crystal & symmetry & case & functional & remark & result \\
\hline
NaCaAt3 & R3c & - & ML-HSE06 & - & ion-clamped dielectric constant 3.9 \\
orthorhombic NdLuSc2O6 & Ibca, #73 & - & ML-r2SCAN & - & hole mass 4 m0 \\
rhombohedral CaCe3O2N2 & R-3m, #166 & - & ML-r2SCAN & - & incompressibility 123 GPa \\
trigonal FrNaTeCl6 & P312, #149 & - & ML-HSE06 & - & estimated energy gap 3.9 eV \\
amorphous SiO2-SrO (molar ratio 84:16) & - & - & an ML model of a learned potential & - & mass density 2.6 g/cm^3 \\
hexagonal NaSiBO4 & P6_3, #173 & (10-10)-oriented surface, from the bulk band edges & ML-r2SCAN & - & ionization potential 7.4 eV \\
cubic ZrTiNi2As2 & Pm-3n, #223 & - & ML-r2SCAN & - & formation enthalpy -0.8 eV/atom \\
Mg7Sn2Ge5N14 & R3m & - & ML-HSE06+D3 & - & estimated energy gap 2.1 eV \\
Hf2N2S(0001) on an AlInN2(100) [wurtzite (11-20)] substrate & - & - & ML-r2SCAN+rVV10 with HSE06 band edges & - & valence band lineup (Hf2N2S measured from AlInN2) 0.9 eV \\
cubic U3NbN4 & Pm-3m, #221 & - & ML-r2SCAN+rVV10 & - & estimated energy gap 0.0 eV \\
rhombohedral Ag3In3SnS8 & R-3m, #166 & - & ML-r2SCAN+rVV10 & - & modulus of rigidity (G) 23 GPa \\
tetragonal NiPd6In & P4/mmm, #123 & - & ML-r2SCAN & - & formation enthalpy -0.2 eV/atom \\
SiO2/HfO2 (amorphous, oxide dipole layer with Pm/La = 75/25) & - & - & ML-r2SCAN & a learned potential made the glass; this method failed a lab check; the HfO2 is largely crystalline & ΔVT -0.58 V \\
orthorhombic Na2ZnSe2 & Ibam, #72 & temperature: 300 K & ML-r2SCAN & - & lattice thermal conductivity κ_pure of isotopically pure material 1.1 W m⁻¹ K⁻¹ \\
TiTe2/SnSe monolayer junction & - & - & ML-r2SCAN+rVV10 & - & unrelaxed work of separation W_sep 0.4 J/m² \\
Sn(101) on top of Ti2O3(0001), coincidence cell 3 & - & - & ML-r2SCAN+rVV10 & this method failed a lab check & work of separation (WoS) 1.6 J/m² \\
trigonal Mo2SiSe4S2 & P-3m1, #164 & - & ML-r2SCAN+rVV10 & - & electron effective mass m* 0.5 m0 \\
orthorhombic Hf3Nb4AlSn4O11 & Cmcm, #63 & (001)-oriented surface & ML-r2SCAN+rVV10 & - & surface energy per unit area 0.9 J/m² \\
orthorhombic CdBeAlPN4 & Pna2_1, #33 & - & ML-r2SCAN & - & high-frequency dielectric constant ε∞ (r2SCAN) 4.7 \\
monoclinic Na4TaBi3Te3O9 & Cm, #8 & temperature: 300 K & ML-r2SCAN & - & lattice thermal conductivity κ_pure of isotopically pure material 1.2 W m⁻¹ K⁻¹ \\
hexagonal Ga3TlN4 & P6_3mc, #186 & temperature: 300 & ML-r2SCAN & - & directionally averaged lattice thermal conductivity κl at 300 K for a monoisotopic composition (Peierls–Boltzmann equation, r2SCAN) 46 W m⁻¹ K⁻¹ \\
triclinic C21H16NOP & P-1, #2 & interstitial P diffusion, ion charge: 2, path: the easiest & ML-HSE06 on a learned potential's paths & - & diffusion barrier 0.9 eV \\
CaCo3Ni2 & P6/mmm & - & ML-HSE06 & - & estimated energy gap 0.0 eV \\
orthorhombic Ba2Hg(BO3)2 & Pbca, #61 & - & ML-r2SCAN & - & modulus of rigidity (G) 21 GPa \\
triclinic Ca2Zr2GeSiO10 & P-1, #2 & (10-2)-oriented surface & ML-r2SCAN & - & surface energy per unit area 1.0 J/m² \\
rhombohedral H14C17N3Cl5O6 & R-3m, #166 & - & ML-r2SCAN & - & high-frequency dielectric constant ε∞ (r2SCAN) 2.9 \\
Ta2Se/HfSe2 monolayer junction & - & - & ML-r2SCAN+rVV10 & - & unrelaxed work of separation W_sep 0.4 J/m² \\
monoclinic ordered As2Te1.5Se1.5 & C2, #5 & - & ML-r2SCAN and r2SCAN+rVV10 & - & ion-clamped dielectric constant 23 \\
Y4As3Te & P63/mmc & - & ML-r2SCAN+rVV10 & - & estimated energy gap 0.0 eV \\
Sc in Au at 900 K & - & - & ML-r2SCAN & - & free energy of grain boundary segregation -0.1 eV \\
monoclinic Ni2Rh4Zn & C2/m, #12 & - & ML-r2SCAN & - & estimated energy gap 0.0 eV \\
amorphous P2O5 in contact with Ge & - & - & ML-r2SCAN with hybrid band edges & a learned potential made the glass; this method failed a lab check & conduction-edge offset (P2O5 minus Ge) 4.5 eV \\